orthorhombic LaY2Te4 (Cmcm) | ML-DFT-HSE06 | predicted band gap: 0.00 eV
CsInThBr6 (F-43m) | ML-DFT-HSE06 | predicted band gap: 3.86 eV
monoclinic K2LaSc5Te10 (Pm) | ML-DFT-HSE06 | predicted band gap: 1.03 eV
AcNO3 (P21/m) | ML-DFT-HSE06 | predicted band gap: 4.48 eV